# Values estimated by a neural network for materials that may not exist (not simulated directly)

Q: What does ML-DFT (r2SCAN) give for Nd<sub>2</sub>HfO<sub>5</sub> [Pn-3]?
A: The mean linear thermal expansion at 300 K is 6 ppm/K.

Task: estimate the ML-DFT (r2SCAN) result for Mg7ZnGe8N16 [C2/m] (temperature: 300).
Answer: mean lattice thermal conductivity with one isotope of each element at 300 K by the Boltzmann equation in r2SCAN 25 W/(m K)

Q: What does ML-r2SCAN+rVV10 give for Ti<sub>2</sub>VGa(331) surface [Fm-3m]?
A: The work function is 4.1 eV.

Q: What does ML-DFT (r2SCAN) give for Mn<sub>2</sub>AlSi<sub>4</sub>Ni [Cmmm]?
A: The predicted band gap is 0.0 eV.